Estimates for ideal, clean interfaces

Na (110) on top of BaO-ended BaTiO3 (001) (cubic perovskite structure) | ML-estimated r2SCAN+rVV10 (remark: this method failed a lab check: a work of adhesion's change between two substrates) | work of separation 0.3 J/m²
Pd (001) on top of Ti-ended PbTiO3 (100) (tetragonal perovskite structure) | ML-estimated r2SCAN+rVV10 (remark: this method failed a lab check: a work of adhesion's change between two substrates) | work of separation 1.4 J/m²
cubic Ir (100) deposited on tetragonal TiSb2 (110) | ML-estimated r2SCAN+rVV10 | work of separation 4.2 J/m²
P63/mmc Ru(10-11) on I4/mmm TiAl3(001) | ML-estimated r2SCAN+rVV10 | work of separation 5.1 J/m²